{"compound": "BaRa3Te4O12", "space_group": "P21", "method": "ML-r2SCAN", "hole density-of-states effective mass [m_0]": 4.0}
{"compound": "AgNi₂Hf₂", "space_group": "Immm", "method": "ML-r2SCAN", "mass density [g/cm3]": 12.1}